{"formula": "MgPuO4", "sg": "P21/c", "case": "V_{O} center", "xc": "ML-DD-RSH-CAM", "remark": "further charges may be stable", "acceptor ionization energy (0/-1) [eV]": 3.07}